These calculated values have been blurred a little, so none is exact.

The entry for the hydrogen–carbon complex (H_i–C_N) in wurtzite GaN (No. 186) records the approximate DFT-r2SCAN binding energy for (C_N-H_i)^{0} from C_N^{-} + H_i^{+} (positive = bound) as about 1.2 eV.
For the (3+/+) CTL below the CBM of the vacancy–antimony complex (V_O–Sb_Ge) in rutile GeO2 (No. 136), approximate DFT-HSE06 yields about 2.21 eV.
The binding energy for neutral defects (positive = bound) obtained with approximate DFT-HSE06 for the hydrogen–lithium complex (H_i–Li_Al) in 2H-AlN is about 5.1 eV.
The approximate DFT-HSE06 prediction for the (-/2-) CTL below the CBM of a vacancy of O next to interstitial H in ZrSiO4 (I41/amd) is 1.10 eV.
The value we adopt for the approximate DFT-r2SCAN upper limit of the migration energy within the (2 0 -1) plane of palladium interstitial migration in θ-Al2O3 (No. 12, neutral) is 2.45 eV.
In this work, the interfacial segregation energy relative to bulk GaN for the Al0.25Ga0.75N/GaN(0001) heterojunction with an interfacial C_N defect (at a coverage of 2.85 × 10¹⁴ atoms cm⁻²) at the approximate DFT-r2SCAN level is about 0.0 eV.
For 6H-SiC(000-1) contacted by Sc2Pt (remark: this method failed its lab check), approximate r²SCAN with HSE06 band edges gives the EF − Ev at the interface as 2.3 eV.
